At the ML-r2SCAN level, InVTiC [P6₃mc] shows an average linear thermal expansion coefficient at 300 K of 8 ppm/°C. At the ML-r2SCAN, quasi-harmonic to first order level, BiKLa₂ [Cmcm] shows an average linear CTE at 300 K (r2SCAN) of 18 ppm/°C. At the ML-r2SCAN level, LaRu2Ge2 [I4/mmm] shows an average linear thermal expansion coefficient at 300 K of 8 ppm/°C. According to ML-r2SCAN, quasi-harmonic to first order, CuCoZr [Cmcm] has an average linear CTE at 300 K (r2SCAN) of 11 ppm/°C.